Estimates, from a fitted model

For each compound: ML-estimated forbidden gap [eV]; ML-estimated enthalpy of formation [eV/atom]; ML-estimated thermal conductivity [W/(m K)]
Na0.8K0.2LaTe2 | 2.31, -1.57, 1.2
CdMoF6 | 2.56, -2.57, 2.4
Rb4EuP2S8 | 2.43, -1.32, 0.79
CsNb3Se2O12 | 3.48, -2.16, 1.6
CdAlAsSe [R3m] | 2.06, -0.67, 5.5
Li1.9Ag0.1Te | 2.81, -1.10, 2.0
NaScP2Se6 | 1.81, -0.82, 1.6
CuTm2Se4 | 1.13, -1.56, 1.4
LiAgCl2 | 4.33, -1.35, 0.79
MgAl2Ag2Se5 | 2.60, -0.88, 0.59
Al0.25Ga0.75Ni2BO5 | 3.67, -2.00, 4.6
RbLa2Ag3Te5 | 1.37, -1.07, 0.56
Hf0.6Zn0.4S3 | 2.22, -1.10, 2.1
CeV0.96P0.04O4 | 1.90, -3.20, 3.3
InFeZn2O5 | 2.22, -1.79, 8
EuRb2SbS4 | 1.82, -1.38, 1.0
RbAuI4 | 1.29, -0.63, 0.44
Pr4(SiS4)3 | 3.07, -1.71, 1.1
Rb2NiTe2 | 1.21, -0.77, 0.9
BaGaSe6Ta2 | 0.86, -1.10, 0.59
CsBr0.75I0.25 | 6.50, -2.03, 0.77
Ti0.92Zr0.08O2 | 3.19, -3.29, 4.2
TaZn2Sb3 | 0.43, -0.17, 4.1
BaCo1.8Cu0.2Te3 | 0.30, -0.71, 0.9
K6InSb3 | 0.88, -0.54, 0.8
CsHoZnS3 | 3.31, -1.78, 1.3
K2SmAg3S4 | 2.04, -1.14, 0.69
Ba2Ni0.54Cu0.46TeO6 | 2.65, -2.18, 2.2
La3SiAgO7 [P63] | 4.01, -3.23, 1.3
Ba0.9Mg0.1Mn2Bi2 | 0.08, -0.43, 1.5
BaYO2Br | 5.11, -3.37, 2.4
AlCuHg2S4 | 1.36, -0.59, 0.9